Rough figures, taken from calculations and perturbed at random.

For manganese hopping between interstitial positions in gallium arsenide (GaAs) (q = +2, unpaired electrons: 5), the migration barrier for 3D percolation expected from approximate DFT (r2SCAN) is about 0.97 eV.
We report the approximate hybrid DFT (HSE06) migration energy barrier along the [0 0 1] direction for phosphorus hopping between interstitial positions in orthorhombic disilicon dinitride oxide (Cmc2_1, no. 36, q = +1) as 0.62 eV.
Approximate DFT (r2SCAN) migration barrier in the (0 0 1) plane for potassium hopping between interstitial positions in aluminum nitride (AlN) (q = +1) (remark: r2SCAN's barrier changed by +0.34 eV from the smaller supercell to the larger, so it may not be converged in the cell's size): 0.96 eV.
Question: For phosphorus hopping between interstitial positions in bixbyite yttria (Ia-3, no. 206, q = -1), what is the migration barrier for 3D percolation in approximate hybrid DFT (HSE06)? Answer: 1.69 eV.
Note on carbon hopping between interstitial positions in zinc telluride (ZnTe) (q = 0): migration barrier for 3D percolation with approximate hybrid DFT (HSE06) is 0.94 eV.
Our approximate DFT (r2SCAN) estimate of the migration barrier for 3D percolation for N migration by the interstitial mechanism in Cu2O (Pn-3m, cuprite, charge -1) (remark: At the lowest form the closed shell isn't the lowest electronic state; In HSE06 the form with 2 unpaired electrons is 0.26 eV lower, and its own barrier is 1.32 eV) is 1.1 eV.
Within approximate DFT (r2SCAN), the migration barrier in the (0 0 1) plane for lithium hopping between interstitial positions in corundum aluminum oxide (R-3c, no. 167, q = +1) comes to about 2.37 eV.
Density functional theory with approximate DFT (r2SCAN) puts the migration barrier in the (0 0 1) plane for migration of the Be_Al–V_Al pair in aluminum nitride (AlN) (q = -4) (remark: The guest and the vacancy have formal charges of one sign, so they may repel, and be kept together only by the definition) at about 2.02 eV.
The value we adopt for the approximate DFT (r2SCAN) migration energy barrier along the [0 0 1] direction of sulfur hopping between interstitial positions in zircon-type ZrSiO4 (I4_1/amd, no. 141, q = +2) is 1.47 eV.
For the migration barrier for 3D percolation of Ca migration by the vacancy mechanism in In2O3 (Ia-3, bixbyite, on In's site, paired with a vacancy of In, charge -4) (remark: The guest and the vacancy have formal charges of one sign, so they may repel, and be kept together only by the definition), approximate hybrid DFT (HSE06) yields 2.3 eV.
At the approximate DFT (r2SCAN) level, the migration barrier in the (0 0 1) plane for boron hopping between interstitial positions in wurtzite beryllium oxide (P6_3mc, no. 186, q = -1) is about 0.7 eV.
For a system consisting of lanthanum hopping between interstitial positions in ordered crystalline IGZO (P2/m, no. 10, q = +3) (remark: In r2SCAN another form that isn't compact lies up to 0.5 eV below the one that the barrier counts from), the approximate hybrid DFT (HSE06) migration energy barrier along the [0 1 0] direction is 2.15 eV.
The value we adopt for the approximate DFT (r2SCAN) migration barrier for 3D percolation of migration of the Ru_Ta–V_Ta pair in rock-salt tantalum carbide (Fm-3m, no. 225) (remark: The lowest form has the vacancy as far from the guest as the definition allows, so they may repel, and be kept together only by the definition) is about 4.94 eV.
If approximate DFT (r2SCAN) is used for Br migration by the interstitial mechanism in SrTiO3 (I4/mcm, tetragonal, charge -1) (remark: r2SCAN's barrier changed by +0.34 eV from the smaller supercell to the larger, so it may not be converged in the cell's size), the resulting migration barrier for 3D percolation is about 2.21 eV.
